Machine-learning estimates for real and hypothetical materials (not simulated directly).

bilayer LaOI by ML-r2SCAN+rVV10 (remark: this method failed a lab check) → energy per unit area required to separate the layers 0.26 J m⁻²